Machine-learning estimates, not calculations

- TiSb2 (110)/PtF4 (010): surrogate r²SCAN+rVV10 (remark: this method failed a lab check: work of separation) work of separation 4.66 J/m²
- Co2MnAl (111)/Bi2O2Se (112): surrogate r²SCAN+rVV10 (remark: this method failed a lab check: work of separation) work of separation 2.3 J/m²
- Zr2Se (010)/KLaO2 (0001): surrogate r²SCAN+rVV10 (remark: this method failed a lab check: work of separation) work of separation 0.45 J/m²
- PdGe (101)/SrAu2O4 (112): surrogate r²SCAN+rVV10 (remark: this method failed a lab check: work of separation) work of separation 2.72 J/m²
- P42/mnm MoO2(101) on P21/c Pd7Se2(100): surrogate r²SCAN+rVV10 work of separation 1.71 J/m²
- Fm-3m Rh(110) on I4/m Nb5Se4(110): surrogate r²SCAN+rVV10 work of separation 2.73 J/m²
- bcc W (110)/ZrGe (010): surrogate r²SCAN+rVV10 work of separation 3.87 J/m²
- Sr (111) on a Si-terminated La2SiO5 (010) substrate: surrogate r²SCAN+rVV10 (remark: this method failed a lab check: a work of adhesion's change between two substrates) work of separation 0.79 J/m²